Within ML-HSE, amorphous Si oxynitride with 7% N (remark: a learned potential made the glass) is found to have an estimated E$_g$ (with band tails) of 5.41 eV. 1L-ZrSe$_2$/Co(0001) was studied in ML-r2SCAN+rVV10 with HSE06 band edges (remark: this method failed a lab check), where its Φ$_{Bn}$ equals 0.27 eV. Au$_7$Os$_2$Ta$_{21}$N$_8$ [C2/m] was studied in ML-r²SCAN, where its estimated energy band gap equals 0.00 eV. A dilute V solute in In [I4/mmm] was studied in ML-r²SCAN, where its ΔH$_{sol}$ (elemental solute reference) equals 0.76 eV.